Compound  Symmetry  Method  Remark  Result
SrNaLaS3  P21/m  ML-r²SCAN  -  electronic polarisability 20.4 Å³ per formula unit
LiTlZrF6  P-31c, trigonal  ML-r²SCAN  -  strongest infrared line's intensity 1073 km/mol
C14H28N12O10  P-1, triclinic  ML-r2SCAN + spin-orbit coupling  -  conduction spin splitting coefficient α 0.0000 eV Å
CeOs2P2  P4/nmm, tetragonal  ML-r²SCAN  probably metallic, and in good metals electrons carry most of the heat  minimum lattice thermal conductivity 0.93 W/(m K)
Li2CdSn  F-43m, cubic  ML-r²SCAN  -  transverse sound speed 2.26 km/s
Ca4PtSn8  Pmmm  ML-r²SCAN  -  density 6.13 g/cm³
Mo2Rh5Au  Amm2, orthorhombic  ML-r²SCAN  -  permittivity at 633 nm (ε1) 5.4
Ca9Ni12Bi8As4  I-4, tetragonal  ML-r²SCAN  -  reflectance (633 nm) 46.8 %